# Predictions of a model fitted to DFT for materials that may not exist (not calculations)

At the ML-DFT (r2SCAN) level, Mn2Pd3Si [Cmmm] shows a predicted bandgap energy of 0.0 eV. According to ML-DFT (r2SCAN), a neutral Te vacancy in NiCo2Te4 [Fd-3m] (Te-rich) has an E<sub>f</sub> of 2.4 eV. According to ML-HSE06+SOC, the In<sub>0.125</sub>Al<sub>0.875</sub>As<sub>0.375</sub>P<sub>0.625</sub>/In<sub>0.125</sub>Al<sub>0.875</sub>As<sub>0.6875</sub>P<sub>0.3125</sub> interface, strained to InP (110) (remark: this method failed a lab check) has an electron barrier from In<sub>0.125</sub>Al<sub>0.875</sub>As<sub>0.375</sub>P<sub>0.625</sub> into In<sub>0.125</sub>Al<sub>0.875</sub>As<sub>0.6875</sub>P<sub>0.3125</sub> of 0.1 eV. At the ML-r2SCAN with HSE06 band edges level, an oxygen-on-scandium antisite in orthorhombic scandium tungstate (growth conditions giving the lowest defect formation energy) (remark: further charges may be stable) shows an E<sub>form</sub> (E<sub>F</sub> at midgap) of 4.5 eV. At the ML-r2SCAN+rVV10 level, the (10-1) face of GaSr<sub>3</sub>N<sub>3</sub> [P2<sub>1</sub>/c, no. 14] shows a surface energy of 1.0 J m-2. At the ML-hybrid DFT (HSE06) level, Pu<sub>2</sub>NdSb<sub>3</sub>Te [Cc, no. 9] (remark: 4f levels left out) shows a predicted bandgap energy of 0.0 eV. According to ML-r2SCAN+rVV10, Nb(110) on top of HfC(001) (remark: this method failed a lab check) has an interfacial work of separation of 3.3 J m-2. At the ML-r2SCAN with HSE06 band edges level, chlorine replacing sulfur in Y<sub>2</sub>CaS<sub>4</sub> [Pnma, no. 62] (growth conditions giving the lowest defect formation energy) (remark: further charges may be stable) shows an E<sub>form</sub> (E<sub>F</sub> at midgap) of -0.7 eV.